Machine-learning estimates, not calculations

| Crystal | Space group | System | Theory | Remark | Result |
|---|---|---|---|---|---|
| wurtzite AlN | P63mc | Al atom at an interstitial site paired with a N interstitial | ML-HSE06 | - | binding energy of the complex formed via Al_i(+3) + N_i(-1) → Al_i–N_i(+2) 3.86 eV |
| monoclinic ZrO2 | - | Re on the Zr sublattice as a nearest neighbour of the H interstitial | ML-HSE06 | shallow levels aren't counted | location of ε(-1/-2) above the valence band edge 4.85 eV |
| HfZrO4 | Pc | nearest-neighbor pair of a Mg atom occupying a Zr site and Cd replacing a Hf atom, an ordered alloy | ML-HSE06 | shallow levels aren't counted | energy of the -2/-4 transition above the valence band top 1.72 eV |
| β-Si3N4 | - | Lu_Si substitution beside C replacing a N atom | ML-HSE06 | - | binding energy associated with C_N(0) + Lu_Si(-1) → C_N–Lu_Si(-1) -0.22 eV |
| cubic Sc$_{2}$O$_{3}$ | - | Al substituting for Sc paired with a vanadium interstitial | estimated HSE06 hybrid DFT | shallow levels aren't counted | transition level above valence band (0/-1) 5.11 eV |
| β-Ga2O3 | - | complex of a Ti_Ga substitution and a Mn interstitial | estimated HSE06 | - | binding energy for Ti_Ga(+1) + Mn_i(+1) → Ti_Ga–Mn_i(+2) -0.35 eV |
| 4H-SiC | - | nearest-neighbor pair of F in place of one C atom and Co on the C site | ML-estimated HSE06 | - | fixed-charge binding energy for Co_C(+1) + F_C(+3) → Co_C–F_C(+4) -0.42 eV |
| cuprite Cu2O | - | Mg_Cu substitutional defect and Ca occupying one Cu site on neighbouring sites | ML-HSE06 | shallow levels aren't counted | E(+2/0) − E_VBM 1.2 eV |